Calculated results with some random noise added

1. In2O3 (Ia-3), P migration by the interstitial mechanism, bixbyite, charge +5: approximate HSE06 (remark: r2SCAN's barrier changed by -0.57 eV from the smaller supercell to the larger, so it may not be converged in the cell's size) migration barrier for 3D percolation 2.24 eV
2. SiC (F-43m), Br migration by the interstitial mechanism, 3C, charge -1: approximate r2SCAN (remark: The final single points moved r2SCAN's barrier by -0.14 eV, so it depends on the k-points, or on which electronic state a run finds) migration barrier for 3D percolation 1.33 eV
3. β-gallium oxide (C2/m, monoclinic), hydrogen diffusing interstitially, 1+ charge state: approximate r2SCAN migration energy (Em) parallel to [0 1 0] 0.21 eV
4. zinc-blende boron arsenide (F-43m, cubic), boron-vacancy-assisted migration of boron-site silicon, 2- charge state: approximate HSE06 migration barrier for 3D percolation 3.73 eV
5. ordered crystalline IGZO (P2/m, monoclinic), vanadium diffusing interstitially, 4+ charge state, unpaired electrons: 1: approximate HSE06 (remark: In r2SCAN a form with the displaced host atom further from the guest, or the host further rearranged, lies up to 0.4 eV below the lowest compact form) migration energy (Em) parallel to [0 1 0] 1.4 eV
6. Ge (Fd-3m), Ti migration by the interstitial mechanism, diamond-cubic, charge +1, unpaired electrons: 3: approximate HSE06 migration barrier for 3D percolation 1.13 eV
7. C54 titanium disilicide (Fddd, orthorhombic), titanium-vacancy-assisted migration of titanium-site vanadium: approximate r2SCAN migration energy (Em) parallel to [0 1 1] 4.13 eV
8. fluorite-type calcium fluoride (Fm-3m, cubic), fluorine-vacancy-assisted migration of fluorine-site oxygen, neutral charge state: approximate r2SCAN migration barrier for 3D percolation 0.85 eV
9. polar orthorhombic hafnium oxide (Pca2_1, orthorhombic), hafnium-vacancy-assisted migration of hafnium-site silicon, 4- charge state: approximate HSE06 migration energy (Em) parallel to [1 0 0] 3.44 eV
10. BN (F-43m), O migration by the vacancy mechanism, zinc-blende, on N's site, paired with a vacancy of N, charge +2: approximate r2SCAN (remark: The guest and the vacancy have formal charges of one sign, so they may repel, and be kept together only by the definition) migration barrier for 3D percolation 7.16 eV
11. diamond-cubic silicon (Fd-3m, cubic), silicon-vacancy-assisted migration of silicon-site nitrogen, neutral charge state, unpaired electrons: 1: approximate r2SCAN (remark: The program warned of excitonic_instability at the lowest form or on the highest hop, so an electronic state may not be the lowest) migration barrier for 3D percolation 3.04 eV
12. zinc-blende gallium antimonide (F-43m, cubic), hydrogen diffusing interstitially, 1- charge state: approximate r2SCAN migration barrier for 3D percolation 0.53 eV
13. rutile titanium dioxide (P4_2/mnm, tetragonal), vanadium diffusing interstitially, 5+ charge state: approximate r2SCAN (remark: In r2SCAN a form with the displaced host atom further from the guest, or the host further rearranged, lies up to 0.3 eV below the lowest compact form) migration energy (Em) parallel to [0 0 1] 0.23 eV
14. bulk 2H-molybdenum disulfide (P6_3/mmc, hexagonal), palladium diffusing interstitially, neutral charge state: approximate r2SCAN migration barrier within the (0 0 1) plane 0.63 eV
15. Sc2O3 (Ia-3), He migration by the interstitial mechanism, bixbyite, charge 0: approximate r2SCAN migration barrier for 3D percolation 1.17 eV
16. Cu2O (Pn-3m), Cr migration by the interstitial mechanism, cuprite, charge +1, unpaired electrons: 5: approximate HSE06 (remark: The search reached its limit of time before it had tried every likely hop, so a lower path is likelier than usual; In HSE06, in the smaller cell, the end of a hop relaxed to below the form that HSE06's barrier counts from, so that barrier may be too low by about 0.2 eV) migration barrier for 3D percolation 0.36 eV
17. tetragonal zirconia (P4_2/nmc, tetragonal), chlorine diffusing interstitially, 1- charge state: approximate HSE06 (remark: The r2SCAN search in the smaller supercell gave a path whose top lies 0.7 eV above this path's highest saddle in that same cell; With this defect the whole of the smaller supercell can distort from the tetragonal structure, and fall in r2SCAN by 1.8 eV; The lowest form's or the saddle's largest moves, in the smaller cell and then in HSE06, add up to over 0.8 Å, so HSE06's value is less sure) migration barrier within the (0 0 1) plane 0.78 eV
18. ZnTe (F-43m), Al migration by the vacancy mechanism, zinc-blende, on Zn's site, paired with a vacancy of Zn, charge -1: approximate r2SCAN migration barrier for 3D percolation 1.73 eV
19. rutile tin dioxide (P4_2/mnm, tetragonal), manganese diffusing interstitially, 3+ charge state, unpaired electrons: 4: approximate r2SCAN migration energy (Em) parallel to [0 0 1] 0.33 eV
20. zinc-blende gallium arsenide (F-43m, cubic), nickel diffusing interstitially, 1+ charge state, unpaired electrons: 1: approximate r2SCAN migration barrier for 3D percolation 0.88 eV
21. YOF (R-3m), Fe migration by the interstitial mechanism, rhombohedral, charge +1, unpaired electrons: 3: approximate HSE06 migration barrier within the (0 0 1) plane 2.43 eV
22. LiTaO3 (R3c), Ar migration by the interstitial mechanism, rhombohedral, charge 0: approximate r2SCAN migration barrier for 3D percolation 2.02 eV
23. ordered zinc-blende InGaAs2 (P-4m2, tetragonal), zirconium diffusing interstitially, 2+ charge state: approximate HSE06 migration barrier within the (0 0 1) plane 1.08 eV
24. rock-salt zirconium nitride (Fm-3m, cubic), zirconium-vacancy-assisted migration of zirconium-site silver: approximate r2SCAN migration barrier for 3D percolation 3.11 eV